Estimates, from a fitted model

For each compound: ML-estimated energy gap [electronvolts]; ML-estimated hardness [GPa]; ML-estimated elastic modulus E [gigapascals]
MnTl₂SiTe₄: 1.06 1.0 26.9
Y₃LaBaS₇: 2.29 3.3 83
Ge₂BaO₅: 4.45 6.7 117
TlIn₂NaS₄: 2.27 1.5 56
Rb₃.₇₅K₀.₂₅B₂O₅: 4.82 2.2 34.6
Re₅H₁₆N₄Cl₄O₁₉: 3.72 1.3 27.8
Ag₄KS₃: 1.31 0.52 33.8
BiI0.31Br0.69: 0.17 0.59 19.8
MgAg₂GeTe₀.₃₂S₃.₆₈: 2.43 2.2 45.6
Ga₀.₄₄Eu₀.₀₀₁N₁.₅₅₉: 4.05 5.8 65
CdTl₄Cl₆: 3.61 0.41 23.7
Hg₂AgLaS₄: 1.69 1.3 54
Li6BeZn2Cl12: 6.73 1.1 33.3
Bi2S1.07O1.93: 1.39 1.7 84
CuK₄Te₃ (No. 87): 1.77 0.73 21.3
MoHgV₂SrO₁₀: 2.76 3.9 76